# Output of a DFT surrogate for known or invented materials (not first-principles results)

Task: estimate the ML-r²SCAN result for BaSb2Nb2O9 [Cmc21, no. 36].
Answer: estimated band gap 2.52 eV

Q: What does ML-r²SCAN give for the (100) surface of Y2Ir2Se [I4/mmm]?
A: The surface formation energy is 1.07 J/m².

Q: What does ML-HSE06 + SOC give for the junction between ZnSe0.8125Te0.1875 and AlAs (substrate: MgS0.9375Te0.0625(001)) (remark: this method failed a lab check)?
A: The conduction band offset (AlAs relative to ZnSe0.8125Te0.1875) is 0.11 eV.

Task: estimate the ML-r2SCAN+rVV10 result for amorphous Lu60Si40 oxynitride with 47% N (remark: a learned potential made the glass).
Answer: density 7.15 g/cm3